Estimates from a network trained on simulations for materials that may not exist (not calculations)

[ML-HSE06+SOC] In0.6875Al0.3125As/In0.3125Al0.6875As0.75P0.25, pseudomorphic on InP(001) (remark: this method failed a lab check): conduction band offset (In0.3125Al0.6875As0.75P0.25 relative to In0.6875Al0.3125As) = 0.51 eV
[ML-r2SCAN+U] NiLa2O3F2(0 1 0) slab (Cccm, orthorhombic), from the bulk band edges: ionization potential (IP) = 5.86 eV
[ML-HSE06] ordered GeTe0.5Se0.5 (R3m, rhombohedral), I on the Se site (remark: further charges may be stable): trap level Et − Ev (+1/0) = 0.35 eV
[ML-HSE06+SOC] Si0.84375Ge0.15625/Si0.1875Ge0.8125, pseudomorphic on Si0.75Ge0.25(001) (remark: this method failed a lab check): valence band offset (Si0.84375Ge0.15625 relative to Si0.1875Ge0.8125) = -0.65 eV
[ML-r2SCAN] amorphous Ti-Ta-H-N (21 at.% Ta, 20 at.% H and 15 at.% N, balance Ti, ρ = 2.179 g/cm³) (remark: a learned potential made the glass): static relative permittivity εr = 16.6
[ML-r2SCAN] YPt3/Ga2AsP(110) Schottky junction: interfacial energy = 0.20 J m⁻²
[ML-r2SCAN] RhMo2Ni12CuNb2Li2 (Amm2, orthorhombic): bulk modulus B0 = 204 GPa
[ML-r2SCAN] B dissolved in Ti at 550 K: grain boundary segregation free energy = -0.40 eV
[ML-r2SCAN with HSE06 band edges] In2S3 (Imm2, orthorhombic), F on the S site (remark: further charges may be stable): trap level Et − Ev (0/-1) = 1.54 eV
[ML-r2SCANh] Cs2PdBr6O18 (R-3, rhombohedral): estimated band gap = 3.38 eV
[ML-r2SCAN] C13H11CdNO7 (P-1), (010) surface, from the bulk band edges: ionization potential (IP) = 6.30 eV
[ML-r2SCAN with HSE06 band edges] Ti5Si3 on AlN(000-1) (remark: this method failed a lab check): n-type Schottky barrier = 2.50 eV
[ML-r2SCAN] In3Mg2Fe3 (Immm, orthorhombic): enthalpy of formation = 0.08 eV per atom
[ML-r2SCAN with HSE06 band edges] Ag2SrBaTe2F2 (P4mm, tetragonal), K on the Ba site (remark: further charges may be stable): trap level Et − Ev (0/-1) = 0.05 eV
[ML-PBEsol] Al10Zn5Ni6Ge3 (C2/m): bulk modulus B0 = 119 GPa
[ML-r2SCAN+rVV10] Zr4SrSe8 (R-3m, rhombohedral): bulk modulus B0 = 38.6 GPa